Surrogate-model predictions for real and hypothetical materials

We ran ML-r²SCAN on NbAgIn2 [I4/mmm] and found that its mass per unit volume is 9.07 g/cm^3. We ran ML-r²SCAN on BaCuGaP2 [Pnma] and found that its mass per unit volume is 5.20 g/cm^3. We ran ML-r²SCAN on Pd3LaBi [I-43m] and found that its mass per unit volume is 10.3 g/cm^3. We ran ML-r²SCAN on CdIrSn2 [Pmmm] and found that its mass per unit volume is 9.9 g/cm^3. We ran ML-r²SCAN on YSc5As [P4/mmm] and found that its mass per unit volume is 3.79 g/cm^3. We ran ML-r²SCAN on La12Sc2Mn3Co3Ge4 [R3m] and found that its mass per unit volume is 6.25 g/cm^3. We ran ML-HSE on CaCoGe2O6 [C2/c] and found that its mass per unit volume is 4.71 g/cm^3. When LaRhSb [I41md] is calculated with ML-r2SCAN+rVV10, the mass per unit volume is 8.07 g/cm^3. When Sr2Pt5Ga4 [Fmmm] is calculated with ML-r²SCAN, the mass per unit volume is 10.9 g/cm^3. We ran ML-r²SCAN on NiSc2Ga2O7 [Pm] and found that its mass per unit volume is 4.98 g/cm^3. When Ca2ZnTe3 [P-4m2] is calculated with ML-r2SCAN+rVV10, the mass per unit volume is 4.11 g/cm^3. We ran ML-r²SCAN on Hf2Ir2Cu [Immm] and found that its mass per unit volume is 15.8 g/cm^3. When Mn2In4GeCN6 [R-3m] is calculated with ML-r²SCAN, the mass per unit volume is 6.77 g/cm^3. When Ba3BiF9 [Fm-3m] is calculated with ML-r2SCAN+U, the mass per unit volume is 5.61 g/cm^3. When LaRh2Ru [R-3m] is calculated with ML-r²SCAN, the mass per unit volume is 10.0 g/cm^3. When Lu16Sc15AuO48 [P1] is calculated with ML-r²SCAN, the mass per unit volume is 7.37 g/cm^3.